Surrogate-model predictions

crystal; theory; remark; work of separation W_sep [J/m^2]
La₄Ti₃O₁₂(0001) with a NbIr(101) overlayer; ML-estimated r2SCAN+rVV10; this method failed a lab check: work of separation; 2.2